Approximate values from a learned model for possibly hypothetical materials:

Crystal, Theory, Interface energy [J/m²]
ScSn2 in contact with Ga2AsSb (001), ML-r²SCAN, 0.1